Surrogate-model predictions

| Formula | Theory | Work of separation [J/m²] |
|---|---|---|
| scandium diboride (0001) (P6/mmm)/yttrium disilicide (11-20) (P6/mmm) | ML-predicted r2SCAN+rVV10 | 3.3 |